At the ML-HSEsol level, KThAgAs₂ (space group P3m1) (remark: without LO-TO splitting) shows an ω_max(Γ) of 190 cm^-1.
According to ML-r2SCAN, Na₂La₂H₃OsO₃ (space group Ibca) (remark: without LO-TO splitting) has an ω_max(Γ) of 1710 cm^-1.